Estimates, from a fitted model

# ML-estimated Young's modulus [GPa]; ML-estimated average volume per atom [Å³]; ML-estimated ΔH_f [eV atom⁻¹]
MnGa1.28Co1.72 | 190 12.3 -0.26
Zr0.5Ti1.5O4 [Pbcn] | 220 10.7 -3.40
Hf2SiC [P63/mmc, No. 194] | 270 15.1 -0.91
Nb0.8Ti0.2C0.87 | 440 11.5 -0.77
ZrCo5 | 190 12.9 -0.21
Ce6La23C | 38 36 -0.09
Mo0.99S0.01O0.98 | 250 11.2 -1.42
Pt0.97Rh0.03 | 170 15.1 0.04
Mn3Ni2S5 | 100 16.4 -0.79
Ce3Zr2Ni2N3 | 150 16.6 -1.33
Rh3Ga0.24Sn0.76C | 190 13.4 -0.26
Cr6RhSi5 | 280 12.4 -0.38
HoV3Bi6O18 | 90 14.6 -1.98
Ba3Al6Ge2O16 | 130 14.0 -3.16
Na9Mn2V8O | 36 22 -0.01
Na2Ta3H27N8 | 33 9.2 -0.30
Sr11Gd2Si10 [C2/m, No. 12] | 70 29 -0.58
Rh0.7Ir0.3 | 430 13.9 0.00
Cr3GaCS4 | 90 16.4 -0.65
GaFe3O | 230 11.1 -0.64
Mg4AgN3 | 170 12.4 -0.79
Na2Se0.95S0.05 | 37 26 -1.22
Ti2.1As2Sn0.9 | 150 18.4 -0.78
Re0.9Fe0.1 | 440 14.4 -0.04
TaAl0.25Cr0.75O4 | 270 11.0 -2.90
V5As3 | 190 14.6 -0.56
Pr2Ge2O7 | 140 13.5 -2.89
GaS8 | 20 25 -0.26
LaCrMnH2O5 | 130 10.6 -2.30
Hf0.05Ti0.95 | 120 17.8 -0.03
Mo0.43W0.57C | 622 10.3 -0.22
Ca2Pr3Co2Te3 | 63 28 -1.02